Properties predicted by machine learning for known or invented materials (not simulated directly):

actinium ruthenium lithium germanide Ac$_{2}$RuLiGe$_{2}$ [P-4m2, No. 115] | ML-GGA-PBEsol | rigidity modulus 26.8 GPa
Sc5S8 [C2/m], (001) surface | ML-RPBE | E$_{ads}$(O) from RPBE 1.06 eV